Rough figures, taken from calculations and perturbed at random

[approximate HSE06] HfO2 (Pca21), substitutional Ti on the Hf site directly beside the C-on-O substitution: stabilization energy of the pair in C_O(-2) + Ti_Hf(0) → C_O–Ti_Hf(-2) = 1.05 eV
[approximate HSE06] 4H-SiC, O at a site normally held by C immediately neighbouring one Mg atom in place of a host Si atom: binding energy (Fermi level at the conduction band's bottom) = 1.76 eV